# ML estimates

Compound  Symmetry  Functional  Mean imaginary dielectric constant ε₂ due to interband transitions at wavelengths of 800 to 2500 nm
tetragonal La3Mg8Sc9Ga3Sn  P4/mmm, No. 123  ML-DFT-r2SCAN  38
tetragonal Co5Zn2PtB2  P4/mbm, No. 127  ML-DFT-r2SCAN  45
cubic Sr3La4Ge8Pt6  I-43m, No. 217  ML-DFT-r2SCAN  26
monoclinic HfScNi4N4  P21/m, No. 11  ML-DFT-r2SCAN  19
La6Rh4Pd  I-42m  ML-DFT-r2SCAN  32
tetragonal Dy2CuSn  P4/mmm, No. 123  ML-DFT-r2SCAN  24
cubic NiSnAgMg  F-43m, No. 216  ML-DFT-r2SCAN  8
hexagonal Ce8V2Al  P63/m, No. 176  ML-DFT-r2SCAN  67
CaMgZn2Ga4  P4/mmm  ML-DFT-r2SCAN  55
LaTe2Al  Pmmn  ML-DFT-r2SCAN  10
trigonal Ca3Ni4Ru2Rh2  P3m1, No. 156  ML-DFT-r2SCAN  46
EuAgSb  P63/mmc  ML-DFT-r2SCAN  7
tetragonal CuAu6  P4/mmm, No. 123  ML-DFT-r2SCAN  16
BaMgSi2  Amm2  ML-DFT-r2SCAN  12
orthorhombic La2AgGa3  Fmmm, No. 69  ML-DFT-r2SCAN  29
trigonal HfRh5  P-3m1, No. 164  ML-DFT-r2SCAN  74